Estimates, from a fitted model

# ML-estimated bulk modulus [GPa]
Sb4B3 80
PrAlP 80
S5SiB2 19
Cs6LaMg4H17 19
CsCr3F10 40
HoNO4 90
Co0.29Br0.71 15
Pd2W3P 290